| Crystal | Space group | Functional | Onset of direct absorption at 10 per μm [eV] |
|---|---|---|---|
| C9H14SrLiN3O10 | P-1 | ML-r²SCAN+rVV10 shifted to the HSE06 gap | 6.30 |